Estimated by a model fitted to DFT

When the chromium–germanium complex (Cr_i–Ge_Si) in 3C-SiC [F-43m] is calculated with estimated HSE06 (remark: shallow levels aren't counted), the transition level above valence band (+1/0) is 2.14 eV. When Ga on Al's site next to I on O's site in alpha-Al2O3 [R-3c] is calculated with estimated HSE06 (remark: shallow levels aren't counted), the transition level above valence band (+2/+1) is 0.71 eV. We ran ML-predicted HSE06 on the hydrogen–cobalt complex (H_i–Co_i) in ordered Hf0.5Zr0.5O2 [Pc] (atomically ordered alloy) (remark: shallow levels aren't counted) and found that its transition level above valence band (0/-1) is 4.38 eV. When the tantalum–lutetium complex (TaHf–LuHf) in ferroelectric orthorhombic HfO2 is calculated with ML-HSE06 (remark: shallow levels aren't counted), the transition level above valence band (-5/-6) is 5.83 eV. We ran surrogate HSE06 on the carbon–silver complex (CGa–AgGa) in wurtzite GaN [P6_3mc] (remark: shallow levels aren't counted) and found that its transition level above valence band (+2/+1) is 0.08 eV.